Wherever a method is named below, the value is a machine-learned estimate of what it would give, not a calculation or measurement. Some random noise has been added.

With the ML-hybrid DFT (HSE06) functional, the E_bind (energy released on pairing) for neutral pair from neutral constituents for the (Mg_Ge–Te_Ge) defect complex in α-Ge works out to 2.10 eV.
In this work, the dopant segregation energy (positive if the dopant prefers the semiconductor interior to every interface site) for the V3Ge (relaxed from COD 1538974)/Si(110) heterointerface hosting antimony substituting for Si (remark: an idealized interface) at the ML-DFT (r2SCAN) level is -1.31 eV.
ML-DFT (r2SCAN) | the Au(001)/tugarinovite-type MoO2(010) boundary decorated with hydrogen at a dose of 5.6e14 cm^-2 (remark: not checked against measurements) | work of separation (relaxed, with the impurity staying on whichever surface gives the lower energy) | 0.01 J m⁻²
Density functional theory with ML-hybrid DFT (HSE06) puts the binding energy (positive if they attract) (between neutral defects) for the Fe<sub>i</sub>–Co<sub>Ge</sub> center in zinc-blende Si<sub>0.5</sub>Ge<sub>0.5</sub> (an ordered alloy) at 1.74 eV.
